ML estimates for real and hypothetical materials (not first-principles results)

Within ML-r2SCAN, Al7Si3N3 in P63mc is found to have an orientation-averaged linear expansion coefficient α(300 K) of 7.3 10⁻⁶/K.
Within ML-r2SCAN+rVV10, SrAg$_5$(10$\bar{1}$0) grown on AlN(10$\bar{1}$0) (remark: this method failed a lab check) is found to have a W$_{sep}$ of 1.61 J/m^2.